These calculated values have been blurred a little, so none is exact

The (O$_{i}$ + S$_{O}$) complex in monoclinic HfO$_2$ was studied in approximate HSE06 hybrid DFT, where its pair binding energy (positive if bound) for E$_F$ at the CBM equals 0.48 eV.

Within approximate HSE06 hybrid DFT, the (V$_{N}$ + Ti$_{Si}$) complex in beta-Si$_3$N$_4$ in P6$_3$/m is found to have a pair binding energy (positive if bound) for E$_F$ at the CBM of 0.33 eV.

Within approximate HSE06 hybrid DFT, the (Ti$_{Si}$ + Sc$_{Si}$) complex in 4H-SiC is found to have a pair binding energy (positive if bound) for Sc$_{Si}$ (q = -1) + Ti$_{Si}$ (q = 0) → (Sc$_{Si}$–Ti$_{Si}$) (q = -1) of 0.09 eV.

Te on Si's site next to interstitial C in diamond cubic Si in Fd-3m was studied in approximate HSE06 hybrid DFT, where its pair binding energy (positive if bound) for Te$_{Si}$ (q = +2) + C$_{i}$ (q = 0) → (Te$_{Si}$–C$_{i}$) (q = +2) equals 0.69 eV.

Within approximate HSE06 hybrid DFT, the (O$_{i}$ + Ge$_{Al}$) complex in alpha-Al$_2$O$_3$ in R-3c is found to have a pair binding energy (positive if bound) for neutral defects of 1.17 eV.

Within approximate HSE06 hybrid DFT, the (V$_{O}$ + F$_{O}$) complex in cubic Sc$_2$O$_3$ in Ia-3 is found to have a pair binding energy (positive if bound) for F$_{O}$ (q = -1) + V$_{O}$ (q = -1) + e⁻ → (F$_{O}$–V$_{O}$) (q = -3) of -0.17 eV.

The (N$_{O}$ + F$_{O}$) complex in ZrSiO$_4$ in I4$_1$/amd was studied in approximate HSE06 hybrid DFT, where its pair binding energy (positive if bound) for neutral defects equals 4.47 eV.

Within approximate HSE06 hybrid DFT, the (Se$_{P}$ + O$_{P}$) complex in InP is found to have a pair binding energy (positive if bound) for O$_{P}$ (q = +1) + Se$_{P}$ (q = +1) → (O$_{P}$–Se$_{P}$) (q = +2) of -0.36 eV.

The (Cu$_{Ga}$ + Be$_{Ga}$) complex in GaAs was studied in approximate HSE06 hybrid DFT, where its pair binding energy (positive if bound) for Be$_{Ga}$ (q = -1) + Cu$_{Ga}$ (q = 0) + h⁺ → (Be$_{Ga}$–Cu$_{Ga}$) (q = 0) equals 0.23 eV.

Within approximate HSE06 hybrid DFT, F on O's site next to Ti on Mg's site in MgO in Fm-3m is found to have a pair binding energy (positive if bound) for F$_{O}$ (q = +1) + Ti$_{Mg}$ (q = 0) → (F$_{O}$–Ti$_{Mg}$) (q = +1) of -0.09 eV.

Within approximate HSE06 hybrid DFT, the (B$_{C}$ + Al$_{C}$) complex in C in Fd-3m is found to have a pair binding energy (positive if bound) for Al$_{C}$ (q = +1) + B$_{C}$ (q = -1) + h⁺ → (Al$_{C}$–B$_{C}$) (q = +1) of 1.63 eV.

The (Ga$_{Zn}$ + Cu$_{Zn}$) complex in ZnO was studied in approximate HSE06 hybrid DFT, where its pair binding energy (positive if bound) for Cu$_{Zn}$ (q = 0) + Ga$_{Zn}$ (q = +1) → (Cu$_{Zn}$–Ga$_{Zn}$) (q = +1) equals 0.39 eV.

The (H$_{i}$ + Mg$_{Hf}$) complex in ordered Hf$_{0.5}$Zr$_{0.5}$O$_2$ in Pc (an ordered alloy) was studied in approximate HSE06 hybrid DFT (remark: the host may rearrange around Mg_Hf–H_i(+1); the host may rearrange around Mg_Hf(0)), where its pair binding energy (positive if bound) for Mg$_{Hf}$ (q = 0) + H$_{i}$ (q = +1) → (Mg$_{Hf}$–H$_{i}$) (q = +1) equals 1.47 eV.

The (Y$_{Sn}$ + Ga$_{Sn}$) complex in tetragonal SnO was studied in approximate HSE06 hybrid DFT, where its pair binding energy (positive if bound) for E$_F$ at midgap equals 0.25 eV.

P on Se's site next to interstitial H in 2H-WSe2 in P63/mmc was studied in approximate HSE06 hybrid DFT, where its pair binding energy (positive if bound) for E$_F$ at the VBM equals 1.33 eV.

The (V$_{N}$ + V$_{Al}$) complex in AlN was studied in approximate HSE06 hybrid DFT (remark: v_Al can rearrange into a lower defect), where its pair binding energy (positive if bound) for V$_{Al}$ (q = 0) + V$_{N}$ (q = +1) → (V$_{Al}$–V$_{N}$) (q = +1) equals 3.11 eV.

The (Si$_{In}$ + C$_{O}$) complex in bixbyite In$_2$O$_3$ was studied in approximate HSE06 hybrid DFT (remark: C_O–Si_In(+5) has rearranged away from the named sites; C_O–Si_In(+5) may not be converged; the host may rearrange around C_O(+4)), where its pair binding energy (positive if bound) for C$_{O}$ (q = +4) + Si$_{In}$ (q = +1) → (C$_{O}$–Si$_{In}$) (q = +5) equals 1.04 eV.

Within approximate HSE06 hybrid DFT, the (Ti$_{Mo}$ + O$_{S}$) complex in molybdenite (MoS$_2$) in P6$_3$/mmc is found to have a pair binding energy (positive if bound) for O$_{S}$ (q = 0) + Ti$_{Mo}$ (q = -1) → (O$_{S}$–Ti$_{Mo}$) (q = -1) of 0.13 eV.

Within approximate HSE06 hybrid DFT, the (Ca$_{Ga}$ + Be$_{Ga}$) complex in GaN is found to have a pair binding energy (positive if bound) for Be$_{Ga}$ (q = -1) + Ca$_{Ga}$ (q = 0) → (Be$_{Ga}$–Ca$_{Ga}$) (q = -1) of 0.56 eV.

The (F$_{O}$ + Al$_{Ga}$) complex in InGaZnO$_4$ in P2/m (an ordered alloy) was studied in approximate HSE06 hybrid DFT, where its pair binding energy (positive if bound) for neutral defects equals 0.09 eV.

The (Si$_{B}$ + C$_{B}$) complex in h-BN in P6$_3$/mmc was studied in approximate HSE06 hybrid DFT, where its pair binding energy (positive if bound) for C$_{B}$ (q = 0) + Si$_{B}$ (q = 0) → (C$_{B}$–Si$_{B}$) (q = 0) equals 0.53 eV.

Within approximate HSE06 hybrid DFT, the (Si$_{Ga}$ + Si$_{Ga}$) complex in β-Ga$_2$O$_3$ is found to have a pair binding energy (positive if bound) for Si$_{Ga}$ (q = +1) + Si$_{Ga}$ (q = +1) → (Si$_{Ga}$–Si$_{Ga}$) (q = +2) of -0.45 eV.

The (Cu$_{i}$ + N$_{O}$) complex in alpha-quartz SiO$_2$ in P3$_2$21 was studied in approximate HSE06 hybrid DFT, where its pair binding energy (positive if bound) for N$_{O}$ (q = 0) + Cu$_{i}$ (q = +2) → (N$_{O}$–Cu$_{i}$) (q = +2) equals 0.92 eV.

The (H$_{i}$ + V$_{O}$) complex in rhombohedral perovskite LaAlO$_3$ was studied in approximate HSE06 hybrid DFT (remark: the atom fills the vacancy), where its pair binding energy (positive if bound) for neutral defects equals 3.5 eV.

The (H$_{i}$ + H$_{i}$) complex in c-BAs was studied in approximate HSE06 hybrid DFT, where its pair binding energy (positive if bound) for neutral defects equals 1.98 eV.

The (H$_{i}$ + La$_{Hf}$) complex in zircon-type HfSiO$_4$ was studied in approximate HSE06 hybrid DFT, where its pair binding energy (positive if bound) for neutral defects equals 6.11 eV.

Ge on Zr's site next to interstitial O in monoclinic ZrO2 in P21/c was studied in approximate HSE06 hybrid DFT, where its pair binding energy (positive if bound) for Fermi level at the host's own trapped hole's level equals 0.31 eV.

The (H$_{i}$ + Ta$_{Sn}$) complex in rutile SnO$_2$ was studied in approximate HSE06 hybrid DFT, where its pair binding energy (positive if bound) for Ta$_{Sn}$ (q = +1) + H$_{i}$ (q = +1) → (Ta$_{Sn}$–H$_{i}$) (q = +2) equals -0.28 eV.

Within approximate HSE06 hybrid DFT, Sn on Ge's site next to interstitial F in zinc-blende SiGe in F-43m (an ordered alloy) (remark: Sn_Ge(0) can rearrange into a lower defect; F_i(+1) can rearrange into a lower defect; F_i can rearrange into a lower defect) is found to have a pair binding energy (positive if bound) for Sn$_{Ge}$ (q = 0) + F$_{i}$ (q = +1) → (Sn$_{Ge}$–F$_{i}$) (q = +1) of 0.17 eV.